Estimated by a model fitted to DFT

With ML-estimated HSE06, we obtain for a complex of Sr substituting for Ga and a Ti atom occupying a Ga site in monoclinic Ga2O3 a binding energy (positive if they attract) (Sr_Ga(-1) + Ti_Ga(0) → Sr_Ga–Ti_Ga(-1)) of 0.02 eV.
Calculations on the Li_B-Zn_B complex in h-BN with ML-predicted HSE06 yield a binding energy (positive if they attract) (between neutral defects) of 1.72 eV.
Calculations on the W vacancy next to a Co atom at an interstitial site in 2H-WS2 in P63/mmc with ML-HSE06 yield a pair binding energy at total charge -2 of 2.15 eV.
Calculations on Ca at a Mo site next to substitutional Hf on the Mo sublattice in 2H-MoS2 in P63/mmc with ML-predicted HSE06 yield a complex binding energy with E_F at the conduction band's bottom of -1.36 eV.
With ML-estimated HSE06, we obtain for the Sc_Zr-Si_O complex in monoclinic ZrO2 a charge-conserving binding energy for Sc_Zr(-1) + Si_O(+6) → Sc_Zr–Si_O(+5) of 1.85 eV.
Calculations on a nearest-neighbor pair of a Te atom occupying an O site and Sr substituting for Si in HfSiO4 in I41/amd with surrogate HSE06 yield a binding energy (positive if they attract) (Sr_Si(0) + Te_O(+2) → Sr_Si–Te_O(+2)) of 4.34 eV.
Calculations on a complex of Ag substituting for C and substitutional Mg on the Si site at nearest-neighbour separation in 4H-SiC with ML-predicted HSE06 yield a binding energy (positive if they attract) (Fermi level at mid-gap) of 1.71 eV.
Calculations on the Cu_Si substitutional defect immediately neighbouring substitutional S on the O site in α-quartz SiO2 with ML-HSE06 yield a binding energy for E_F pinned at the conduction band's bottom of 1.12 eV.
With ML-estimated hybrid DFT (HSE06), we obtain for the vanadium interstitial next to aluminum at the cerium position in ceria (cerium dioxide) in Fm-3m, cubic a binding energy Eb (isolated defects minus complex) for Al_Ce′ + vanadium_i^{•} ⇌ (Al_Ce-vanadium_i)^{×} of 1.38 eV.
Calculations on Al replacing a Sr atom next to Sn in place of one Ti atom in tetragonal SrTiO3 in I4/mcm with ML-estimated HSE06 yield a binding energy at E_F = mid-gap of -0.05 eV.
With estimated HSE06, we obtain for interstitial Cl next to interstitial vanadium (V, which isn't a vacancy) in diamond cubic Si in Fd-3m a pair binding energy (positive if bound) for (Cl_i–vanadium_i)^{••} formed from Cl_i^{•} + vanadium_i^{•} of 0.53 eV.
Calculations on Cd occupying one Si site immediately neighbouring a vacancy on the N sublattice in β-Si3N4 in P63/m with ML-estimated HSE06 yield a binding energy (positive if they attract) (Cd_Si(0) + v_N(+1) → Cd_Si–v_N(+1)) of 3.78 eV.
Calculations on Ca on the Ga sublattice paired with Hf on the Ga sublattice at nearest-neighbour distance in alpha-GaN with estimated HSE06 yield a binding energy at E_F = mid-gap of 0.57 eV.
With ML-predicted HSE06, we obtain for substitutional C on the F sublattice next to a Nb atom occupying a Ca site in fluorite CaF2 a binding energy (attraction positive) for C_F(0) + Nb_Ca(+1) → C_F–Nb_Ca(+1) of 2.44 eV.
Calculations on the Li_Al-Sn_Al complex in wurtzite AlN with estimated HSE06 yield a pair binding energy (Li_Al(0) + Sn_Al(+1) → Li_Al–Sn_Al(+1)) of 0.31 eV.
Calculations on one P atom in place of a host O atom as a nearest neighbour of the H_i defect in InGaZnO4 in P2/m (an ordered alloy) with estimated HSE06 yield a complex binding energy, P_O(+5) + H_i(+1) → P_O–H_i(+6) of -1.54 eV.
Calculations on a H interstitial beside a Cr interstitial in corundum (Al2O3) with ML-estimated HSE06 yield a charge-conserving binding energy for Cr_i(+3) + H_i(+1) → Cr_i–H_i(+4) of -0.97 eV.
With ML-estimated HSE06, we obtain for the complex formed by substitutional Ta on the Si site and a vanadium interstitial defect in sinoite (disilicon dinitride oxide) a binding energy (positive if they attract) (Ta_Si(+1) + vanadium_i(+2) → Ta_Si–vanadium_i(+3)) of -0.93 eV.
Calculations on the Ti-on-Mg substitution with an interstitial C atom as its nearest neighbour in rock-salt MgO with ML-HSE06 yield a binding energy (positive if they attract) (Ti_Mg(+2) + C_i(+1) → Ti_Mg–C_i(+3)) of -0.59 eV.
Calculations on the first-neighbour pair formed by Al on the Ga sublattice and the Sc_Ga substitutional defect in zinc-blende GaAs with ML-predicted HSE06 yield a binding energy evaluated at mid-gap of -0.01 eV.
With ML-HSE06, we obtain for W substituting for Hf directly beside a single As atom replacing Hf in HfZrO4 in Pc (an ordered alloy) a binding energy (positive if they attract) (between neutral defects) of 0.78 eV.
With ML-predicted HSE06, we obtain for a complex of molybdenum at an indium site and substitutional phosphorus on the indium sublattice in ZB InP a binding energy associated with Mo_In(+1) + P_In(+1) → Mo_In–P_In(+2) of 0.25 eV.
With ML-estimated HSE06, we obtain for a nearest-neighbor pair of phosphorus on the oxygen site and boron replacing a hafnium atom in monoclinic HfO2 a binding energy evaluated at the conduction band's bottom of 0.83 eV.
With surrogate HSE06, we obtain for one Al atom in place of a host Zn atom directly beside a single Ga atom replacing O in wurtzite ZnO a binding energy (positive if they attract) (Al_Zn(+1) + Ga_O(-1) → Al_Zn–Ga_O(0)) of 0.75 eV.